Estimates, from a fitted model

Columns: ML-estimated band gap [electronvolts]; ML-estimated formation enthalpy [eV/at.]; ML-estimated volume modulus [GPa]
BHgKS3 | 2.81 -0.72 21.1
CrHg2Te2Cl4 | 1.80 -0.75 21.1
Ba0.5Ca0.5TeMo2O9 (P21, #4) | 3.20 -2.09 53
RbGd2AgSe4 (Cmcm, #63) | 1.82 -1.67 44.6
Pr0.95Ce0.05As3O9 | 4.69 -2.01 82
CdTi2(SN)2 | 1.27 -1.24 126
Sn2SbS1.78Se0.22I3 | 1.58 -0.40 20.1
Pb3MgNb0.4Ta1.6O9 | 3.66 -2.36 105
ZnSe0.98O0.02 | 2.57 -0.86 64
Na0.8K0.2In5S8 | 2.26 -0.84 58
K2Zn(GeTe3)2 | 1.03 -0.53 17.8
Tm5S7 | 2.81 -2.33 80
Sn0.08Ge0.92Se2 | 2.21 -0.34 19.9
GdMn0.96Mg0.04O3 | 1.28 -2.99 171
La0.9Pr0.1ErS3 (Pnma, #62) | 2.23 -2.39 77
Ru2FeIO6 | 1.06 -1.19 125
RbCdB2.5N0.5O6 | 3.78 -2.13 49.3
Sb8Br2O11 | 2.86 -1.37 29.5
CsBaCuSe3 | 1.12 -1.25 25.8
AgCeTe3 | 0.42 -0.94 48.4
Cd0.97Cu0.03S | 2.38 -0.75 60
CaZn2Si2O7 | 5.67 -2.83 101
CdZn1.8Sr1.2Se4 | 2.41 -1.21 47.5
RbCu3Pd2S5 | 0.80 -0.49 55
Ba3Sn1.04Bi1.96Se8 | 0.91 -1.20 39.1
TiVSbO6 | 1.72 -2.45 156
AgAuHgGeSe4 | 0.78 -0.20 46.9
GeCu2S1.38Se1.62 | 1.28 -0.33 71
Si0.25Ge2.75Bi3O10.5 | 3.77 -1.69 68
LaAgTe2 | 1.18 -1.18 44.5
Na2SrPbSe4 | 1.74 -1.14 27.9
MnIn2PbSe5 | 1.38 -0.63 35.4